# Learned estimates of DFT results for possibly hypothetical materials (not simulated directly)

| Formula | Method | Remark | Material density [g/cm3] |
|---|---|---|---|
| melt-quenched amorphous SrAlB (atomic ratio Sr:Al:B = 57:9:34) | ML-r²SCAN | a learned potential made the glass | 3.0 |